H in Mo at 600 K was studied in ML-r2SCAN, where its grain boundary segregation free energy equals -0.9 eV.

Mg solute in Pt at 750 K was studied in ML-r2SCAN, where its grain boundary segregation free energy equals 0.0 eV.

Within ML-r2SCAN, Te in Cu at 900 K is found to have a grain boundary segregation free energy of -0.9 eV.

Within ML-r2SCAN, S solute in Cu at 400 K is found to have a grain boundary segregation free energy of -1.0 eV.

Within ML-r2SCAN, Hg in Ag at 900 K is found to have a grain boundary segregation free energy of -0.1 eV.

Mn solute in Cu at 750 K was studied in ML-r2SCAN, where its grain boundary segregation free energy equals -0.2 eV.

Within ML-r2SCAN, Mo solute in Al at 700 K is found to have a grain boundary segregation free energy of -0.3 eV.

Within ML-r2SCAN, Os in Ta at 550 K is found to have a grain boundary segregation free energy of -0.4 eV.

Within ML-r2SCAN, Be solute in Co at 900 K is found to have a grain boundary segregation free energy of -0.3 eV.

Se solute in Ir at 500 K was studied in ML-r2SCAN, where its grain boundary segregation free energy equals -1.4 eV.

Within ML-r2SCAN, Bi solute in Ta at 750 K is found to have a grain boundary segregation free energy of -0.7 eV.

Within ML-r2SCAN, Ti in Ni at 600 K is found to have a grain boundary segregation free energy of -0.4 eV.

Ir in Al at 650 K was studied in ML-r2SCAN, where its grain boundary segregation free energy equals -0.6 eV.

Within ML-r2SCAN, Si in Co at 850 K is found to have a grain boundary segregation free energy of -0.3 eV.

Within ML-r2SCAN, Tl solute in W at 450 K is found to have a grain boundary segregation free energy of -1.9 eV.

O solute in Ir at 700 K was studied in ML-r2SCAN, where its grain boundary segregation free energy equals -1.4 eV.

Within ML-r2SCAN, S solute in Ru at 600 K is found to have a grain boundary segregation free energy of -1.7 eV.

Within ML-r2SCAN, Mg solute in Pt at 400 K is found to have a grain boundary segregation free energy of 0.0 eV.

Rh in Cu at 550 K was studied in ML-r2SCAN, where its grain boundary segregation free energy equals -0.1 eV.

In solute in Mo at 600 K was studied in ML-r2SCAN, where its grain boundary segregation free energy equals -0.9 eV.

N solute in Cu at 700 K was studied in ML-r2SCAN, where its grain boundary segregation free energy equals -0.6 eV.

La solute in Pd at 600 K was studied in ML-r2SCAN, where its grain boundary segregation free energy equals -0.9 eV.

Rh solute in Ru at 600 K was studied in ML-r2SCAN, where its grain boundary segregation free energy equals -0.2 eV.

Within ML-r2SCAN, O solute in Cu at 500 K is found to have a grain boundary segregation free energy of -0.9 eV.